Estimates, from a fitted model

Just to confirm, the room-temperature ML-estimated transverse sound velocity of Ba₀.₉₂Ni₄As₁₀.₆₄Si₁.₃₆ is 2506 m/s.
The room-temperature ML-estimated shear wave velocity of Nb₉Se₄S₈ is 3.14 km/s.